Neural-network predictions for known or invented materials.

glassy Ta0.62Ba0.31Al0.07Ox was studied in ML-DFT-r2SCAN (remark: a learned potential made the glass), where its zero-frequency dielectric constant equals 15.0.